ML estimates for known or invented materials.

We ran ML-r2SCAN+U on Ca3(AsO4)2 (P21/c) (at 300 K) and found that its lattice heat conductivity is 1.44 W/m-K. When ZnAl2Te3S (P1) (at 300 K) is calculated with ML-r²SCAN, the lattice heat conductivity is 7.4 W/m-K.